Rough figures, taken from calculations and perturbed at random

At the approximate HSE06 level, the first-neighbour pair formed by a single Mg atom replacing Al and one Si atom in place of a host Al atom in theta-Al2O3 shows a thermodynamic 0/-2 level above the valence band of 6.76 eV.
At the approximate HSE06 level, one B atom in place of a host Al atom directly beside Be occupying one Al site in wurtzite AlN shows a (0/-1) level measured from the valence band maximum of 0.99 eV.
At the approximate HSE06 level, Si on Hf's site next to Zr on Hf's site in HfO2 (Pca21) shows a location of ε(0/-1) above the valence band edge of 4.76 eV.
According to approximate HSE06, the nearest-neighbour configuration of the N-on-O substitution and an empty O lattice site in Hf0.5Zr0.5O2 in hafnia's polar orthorhombic form, with Hf and Zr in alternate (001) planes (remark: a level of N_O–v_O may be missing) has a 0/-1 level relative to the VBM of 4.06 eV.
At the approximate HSE06 level, Al on In's site next to Zn on In's site in bixbyite In2O3 shows a ε(0/-1) − E_V of 1.45 eV.
At the approximate HSE06 level, the O-on-N substitution directly beside the Si_B substitutional defect in bulk hexagonal BN shows a +1/0 charge-state transition energy above the VBM of 2.18 eV.
At the approximate HSE06 level, an extra, interstitial H atom in alpha-quartz GeO2 (remark: the host may rearrange around H_i(-1)) shows a +1/-1 thermodynamic level (from VBM) of 4.8 eV.
According to approximate HSE06, a nearest-neighbor pair of a V_N vacancy and As on the N site in wurtzite GaN has a +3/+1 ionization level above the VBM of 0.7 eV.
At the approximate HSE06 level, interstitial H as a nearest neighbour of one O atom in place of a host P atom in zinc-blende GaP (remark: at or just beyond a band edge in HSE06) shows a transition level above valence band (0/-2) of 1.37 eV.
According to approximate HSE06, In substituting for Ga immediately neighbouring Mg occupying one Ga site in β-Ga2O3 has a E(0/-1) − E_VBM of 0.74 eV.
According to approximate HSE06, C on O's site in alpha-quartz SiO2 (P3221) has an energy of the +2/0 transition above the valence band top of 1.93 eV.
At the approximate HSE06 level, a vacant Si site in 4H-SiC (remark: v_Si can rearrange into a lower defect) shows a thermodynamic 0/-1 level above the valence band of 1.18 eV.